Approximate values from a learned model (not calculations):

With ML-r²SCAN+rVV10, we obtain for Ce5ZnGe2Sb5 (space group C2/m) an energy of formation of -0.97 eV per atom.
Calculations on MnIn2GeO6 (space group R3) with ML-r²SCAN+U yield a hole mass of 5.7 m_e.